A fitted model's guesses for materials that may not exist

* film of Pd5B2 on CdS(0001): ML-r²SCAN with HSE06 band edges (remark: this method failed a lab check) electron barrier 0.42 eV
* TlTaBr3Cl3 in R3m: ML-hybrid DFT (HSE06) predicted band gap 2.90 eV
* La2ScCu5Si3 in Cmcm, La and Cu on each other's sites, charge: 0: ML-DFT (r2SCAN) energy to exchange two nearby atoms 3.25 eV
* barium magnesium tungstate in Fm-3m, Er incorporated on the Ba sublattice (ErBa): ML-hybrid DFT (HSE06) (remark: further charges may be stable; 4f levels left out) transition level above valence band (+1/0) 3.74 eV